GaIn3P4 (P-43m, #215), In vacancy hopping, ion charge: 3, path: the easiest by ML-HSE06 on a learned potential's paths -> migration energy barrier 1.71 eV
GaSb2 (P21/c), Ga migration by the vacancy mechanism, charge: 2, path: the easiest by ML-r2SCAN on a learned potential's paths -> migration energy barrier 1.29 eV
Ca3SiGe2C (P31m, #157), Ca vacancy hopping, path: the easiest by ML-r2SCAN on a learned potential's paths -> migration energy barrier 0.93 eV
GdTaO4 (C2/c, #15), O vacancy hopping, ion charge: -2, path: the easiest by ML-HSE06 on a learned potential's paths -> migration energy barrier 0.67 eV